# Surrogate-model predictions for known or invented materials (not first-principles results)

* Mg3Ta8GaCu3Au9 (P1): ML-DFT (r2SCAN) C44 71.4 GPa
* Nb5Ge2 (C2/c): ML-DFT (r2SCAN) absorptive part of the interband relative permittivity at 1 eV 47.4